Learned estimates of DFT results for possibly hypothetical materials (not first-principles results)

a-(HfO2)0.663(Al2O3)0.124(SiO2)0.169(TiO2)0.045 by ML-r2SCAN+rVV10 (remark: a learned potential made the glass) → ΔEf -3.48 eV/atom
Ra9Y2Zn2Sb6O29 (space group P-1) by ML-HSE06 → heat of formation -2.27 eV/atom
AgCu(CsF4)2 (space group P-3m1) by ML-HSE06 → estimated E_gap 2.50 eV
Ta in Ti at 450 K by ML-r2SCAN → free energy change per solute atom on segregation from the bulk to grain boundaries -0.21 eV
Al2GeTe (space group No. 122) by ML-HSE06, on the structure from HSEsol → high-frequency dielectric constant (HSE06) 9.9
Ni3Pt (space group Pm-3m), Ni migration by the interstitial mechanism, path: the easiest by ML-r2SCAN on a learned potential's paths → activation energy for migration 0.21 eV
Sb(0001) on OsO2(101) (rutile structure) by ML-r2SCAN+rVV10 (remark: this method failed a lab check) → reversible work per unit area to separate the interface into two free surfaces 0.83 J/m^2
potassium on 3C-SiC(100) by ML-r2SCAN → interface energy per unit area 1.87 J/m^2
Cs12RaSr3Sn11Au3 (space group No. 82) by ML-r2SCAN → estimated E_gap 0.25 eV
C9H27As4 (space group No. 148) by ML-r2SCAN+rVV10 → mh 9.2 m0
KTm2Cu3Se5 (space group Cmcm) by ML-r2SCAN → mh 0.73 m0
lanthanum dihydride on O-terminated diamond(100) by ML-r2SCAN with HSE06 band edges (remark: this method failed a lab check) → electron injection barrier 3.90 eV
copper germanium telluride (space group No. 9), antisite Ge on the Cu sublattice, in the growth that favours it most by ML-r2SCAN with HSE06 band edges (remark: further charges may be stable) → ΔHf (EF = E_VBM + Eg/2) 1.31 eV
Fe2Co4PtSi (space group P4/mmm), (001) surface by ML-r2SCAN → γ_surf 2.34 J/m^2
platinum(111)/sodium tantalate (001) (orthorhombic perovskite structure) by ML-r2SCAN+rVV10 with HSE06 band edges → electron injection barrier 0.95 eV
Ba2Co2ClF7 (space group No. 11), at 300 K by ML-r2SCAN+U → kL (no isotope scattering) 1.24 W m⁻¹ K⁻¹
Bi3Mn gate electrode on amorphous alumina by ML-r2SCAN (remark: a learned potential made the glass; this method failed a lab check) → effective work function 4.37 eV
CaBi2Se4 (space group No. 140) by ML-HSE06 → estimated E_gap 0.96 eV
Nd3InGe4Se14 (space group No. 227) by ML-HSE06 → ion-clamped dielectric constant 8.7
beryllium sulfide (space group No. 216), vacancy on the S sublattice by ML-r2SCAN (remark: further charges may be stable) → charge-state transition level (−1/0) referenced to the VBM 3.77 eV
monolayer phosphorene on CoSi2(110) by ML-r2SCAN+rVV10 → unrelaxed work of separation W_sep 1.93 J/m^2
WNiB2 (space group Imma) by ML-r2SCAN → shear modulus of elasticity 178 GPa
Ca3Zn2O5 (space group No. 55) by ML-r2SCAN → static dielectric constant 16.8
a-(SiO2)0.726(Nb2O5)0.185(P2O5)0.089 by ML-r2SCAN+rVV10 (remark: a learned potential made the glass) → Young's modulus 58 GPa